Ag (100) contact to MoTe$_{2}$ monolayer by ML-r2SCAN+rVV10 with HSE06 band edges (remark: this method failed a lab check) -> electron barrier 0.47 eV
Ru (10$\bar{1}$1) contact to phosphorene monolayer by ML-r2SCAN+rVV10 with HSE06 band edges (remark: this method failed a lab check) -> electron barrier 0.55 eV
monolayer WSSe (S side down) on Al(110) by ML-r2SCAN+rVV10 with HSE06 band edges (remark: this method failed a lab check) -> electron barrier 0.31 eV
monolayer h-BN on HfTe2 by ML-r2SCAN+rVV10 with HSE06 band edges (remark: this method failed a lab check) -> electron barrier 3.75 eV
monolayer antimonene on IrO2(110) by ML-r2SCAN+rVV10 with HSE06 band edges (remark: this method failed a lab check) -> electron barrier 0.81 eV
monolayer WSSe (S side down) on Ru(0001) by ML-r2SCAN+rVV10 with HSE06 band edges (remark: this method failed a lab check) -> electron barrier 0.66 eV
monolayer BiOI on Ga(010) by ML-r2SCAN+rVV10 with HSE06 band edges (remark: this method failed a lab check) -> electron barrier -0.36 eV
monolayer antimonene on Cr(110) by ML-r2SCAN+rVV10 with HSE06 band edges (remark: this method failed a lab check) -> electron barrier 0.82 eV
monolayer MoS2 on Nb(100) by ML-r2SCAN+rVV10 with HSE06 band edges (remark: this method failed a lab check) -> electron barrier 0.85 eV
Cd (0001) contact to HfSe$_{2}$ monolayer by ML-r2SCAN+rVV10 with HSE06 band edges (remark: this method failed a lab check) -> electron barrier 0.18 eV
monolayer antimonene on Cu(100) by ML-r2SCAN+rVV10 with HSE06 band edges (remark: this method failed a lab check) -> electron barrier 0.74 eV
monolayer SnSe on Sn(101) by ML-r2SCAN+rVV10 with HSE06 band edges (remark: this method failed a lab check) -> electron barrier 0.74 eV
Fe (110) contact to GaSe monolayer by ML-r2SCAN+rVV10 with HSE06 band edges (remark: this method failed a lab check) -> electron barrier 0.85 eV
monolayer PdS2 on As(0001) by ML-r2SCAN+rVV10 with HSE06 band edges (remark: this method failed a lab check) -> electron barrier 0.55 eV
1T-TaSe$_{2}$ contact to GaTe monolayer by ML-r2SCAN+rVV10 with HSE06 band edges (remark: this method failed a lab check) -> electron barrier 1.27 eV
Td-WTe$_{2}$ contact to WSi$_{2}$N$_{4}$ monolayer by ML-r2SCAN+rVV10 with HSE06 band edges (remark: this method failed a lab check) -> electron barrier 1.58 eV
Td-MoTe$_{2}$ contact to MoSi$_{2}$N$_{4}$ monolayer by ML-r2SCAN+rVV10 with HSE06 band edges (remark: this method failed a lab check) -> electron barrier 1.03 eV
TaSe$_{2}$ contact to SnS monolayer by ML-r2SCAN+rVV10 with HSE06 band edges (remark: this method failed a lab check) -> electron barrier 1.90 eV
Pb (111) contact to arsenene monolayer by ML-r2SCAN+rVV10 with HSE06 band edges (remark: this method failed a lab check) -> electron barrier 0.59 eV
CoSi$_{2}$ (110) contact to α-In$_{2}$Se$_{3}$ monolayer (octahedral In down) by ML-r2SCAN+rVV10 with HSE06 band edges (remark: this method failed a lab check) -> electron barrier -0.17 eV
WSi$_{2}$ (110) contact to GeS monolayer by ML-r2SCAN+rVV10 with HSE06 band edges (remark: this method failed a lab check) -> electron barrier 0.89 eV
Au (111) contact to PbI$_{2}$ monolayer by ML-r2SCAN+rVV10 with HSE06 band edges (remark: this method failed a lab check) -> electron barrier 0.28 eV
ZrSiS contact to α-In$_{2}$Se$_{3}$ monolayer (octahedral In down) by ML-r2SCAN+rVV10 with HSE06 band edges (remark: this method failed a lab check) -> electron barrier -0.18 eV
NbSe$_{2}$ contact to MoSSe monolayer (S side down) by ML-r2SCAN+rVV10 with HSE06 band edges (remark: this method failed a lab check) -> electron barrier 1.18 eV
NiSi$_{2}$ (110) contact to BiOCl monolayer by ML-r2SCAN+rVV10 with HSE06 band edges (remark: this method failed a lab check) -> electron barrier -0.07 eV
monolayer GaTe on Ir(110) by ML-r2SCAN+rVV10 with HSE06 band edges (remark: this method failed a lab check) -> electron barrier 0.85 eV
Co (0001) contact to ZrSe$_{3}$ monolayer by ML-r2SCAN+rVV10 with HSE06 band edges (remark: this method failed a lab check) -> electron barrier 0.20 eV
Al (100) contact to SnS monolayer by ML-r2SCAN+rVV10 with HSE06 band edges (remark: this method failed a lab check) -> electron barrier 0.94 eV
1T-TaSe$_{2}$ contact to SnSe monolayer by ML-r2SCAN+rVV10 with HSE06 band edges (remark: this method failed a lab check) -> electron barrier 1.45 eV
monolayer PtS2 on TiTe2 by ML-r2SCAN+rVV10 with HSE06 band edges (remark: this method failed a lab check) -> electron barrier 0.79 eV
Co (10$\bar{1}$0) contact to PbI$_{2}$ monolayer by ML-r2SCAN+rVV10 with HSE06 band edges (remark: this method failed a lab check) -> electron barrier -0.10 eV
IrO$_{2}$ (110) contact to α-In$_{2}$Se$_{3}$ monolayer (octahedral In down) by ML-r2SCAN+rVV10 with HSE06 band edges (remark: this method failed a lab check) -> electron barrier 0.13 eV